These calculated values have been blurred a little, so none is exact.

Our approximate HSE06 estimate of the migration energy in the (0 0 1) plane for Ru_i migration in aluminum nitride (AlN) (2+ charge state) is about 3.51 eV.
Going by approximate HSE06, the migration barrier along [0 0 1] for Au_i migration in α-quartz silica (1- charge state) should be 0.4 eV.
What does approximate r²SCAN give for the migration barrier for 3D diffusion of V_Ru-mediated Nb_Ru diffusion in ruthenium (Ru)? about 2.17 eV.
For V_Ti-mediated Ge_Ti diffusion in rutile titanium dioxide (4- charge state), we find the approximate r²SCAN migration barrier along [0 0 1] to be about 1.21 eV.
For the migration barrier for 3D diffusion for V_Ga-mediated Be_Ga diffusion in gallium phosphide (GaP) (4- charge state) (remark: The guest and the vacancy have formal charges of one sign, so they may repel, and be kept together only by the definition), the approximate HSE06 value is 2.30 eV.
The table lists the approximate r²SCAN migration energy in the (0 0 1) plane for He_i migration in bulk 2H-molybdenum disulfide (neutral charge state) as 0.63 eV.
For Zn_i migration in 3C-silicon carbide (2+ charge state), we find the approximate r²SCAN migration barrier for 3D diffusion to be about 1.84 eV.
Turning to Ti_i migration in zinc telluride (ZnTe) (2+ charge state, unpaired electrons: 2), the approximate r²SCAN migration barrier for 3D diffusion amounts to 1.70 eV.
With approximate r²SCAN, the migration energy in the (0 0 1) plane for As_i migration in 4H-silicon carbide (1+ charge state, unpaired electrons: 2) (remark: If the spin changes on the way, to 0 unpaired electrons, the barrier in HSE06 could be as low as 3.06 eV) is 3.1 eV.
Method: approximate HSE06; property: migration energy in the (0 0 1) plane; structure: H migration by the interstitial mechanism in WS2 (P63/mmc, bulk 2H, charge -1) (remark: r2SCAN's barrier changed by -0.10 eV from the smaller supercell to the larger, so it may not be converged in the cell's size); value: 0.2 eV.
Estimated migration barrier for 3D diffusion for Sn migration by the interstitial mechanism in LiTaO3 (R3c, rhombohedral, charge +2) (approximate HSE06): about 3.98 eV.
Approximate r²SCAN puts the migration energy in the (0 0 1) plane for Sn_i migration in rhombohedral yttrium oxyfluoride (4+ charge state) (remark: The r2SCAN search in the smaller supercell gave a path whose top lies 0.7 eV above this path's highest saddle in that same cell; In r2SCAN a form with the displaced host atom further from the guest, or the host further rearranged, lies up to 0.1 eV below the lowest compact form; In r2SCAN the search met a form with two or more host atoms on other elements' sites, 3.7 eV under the path's top; The r2SCAN search in 96 sites also met a path whose top is at only about 2.3 eV; The lowest form's or the saddle's largest moves, in the smaller cell and then in HSE06, add up to over 0.8 Å, so HSE06's value is less sure) at 3.1 eV.
Our approximate r²SCAN estimate of the migration barrier for 3D diffusion for Mg_i migration in gallium arsenide (GaAs) (2+ charge state) is 1.2 eV.
Note that the approximate r²SCAN migration barrier along [1 2 -1] for W_i migration in rhombohedral lanthanum aluminate (2+ charge state, unpaired electrons: 2) (remark: If the spin changes on the way, to 0 unpaired electrons, the barrier in r2SCAN could be as low as 1.05 eV, or lower if opposite spins part; If the spin changes on the way, to 0 unpaired electrons, the barrier in HSE06 could be as low as 1.02 eV, or lower if opposite spins part) is about 1.6 eV.
The short answer is that the approximate HSE06 migration barrier for 3D diffusion for H migration by the interstitial mechanism in CaF2 (Fm-3m, fluorite-type, charge -1) is about 0.70 eV.
In this work, the migration barrier along [1 -1 -1] for S_i migration in rhombohedral lithium tantalate (2- charge state) (remark: In r2SCAN a form with the displaced host atom further from the guest, or the host further rearranged, lies up to 0.3 eV below the lowest compact form; The lowest form's or the saddle's largest moves, in the smaller cell and then in HSE06, add up to over 0.8 Å, so HSE06's value is less sure) at the approximate r²SCAN level is 0.68 eV.
